Estimated by a model fitted to DFT

ML-estimated DFT-HSE06 predicts that K incorporated on the Hf sublattice adjacent to interstitial Hf in m-hafnia (remark: shallow levels aren't counted) has an ε(-2/-1) − Ev of 5.2 eV.